ML estimates (not simulated directly):

Within ML-HSE06 + SOC, Al0.5Ga0.5As0.75P0.25/Zn0.375Mg0.625S0.875Se0.125 on GaAs0.5P0.5(001) (remark: this method failed a lab check) is found to have a valence band offset of Al0.5Ga0.5As0.75P0.25 with respect to Zn0.375Mg0.625S0.875Se0.125 of 1.81 eV. an AlAs1−xSbx (x = 0.5)/In0.4375Al0.375Ga0.1875As heterostructure grown on InP(001) was studied in ML-HSE06 + SOC (remark: this method failed a lab check), where its valence band offset of AlAs0.5Sb0.5 with respect to In0.4375Al0.375Ga0.1875As equals 0.16 eV.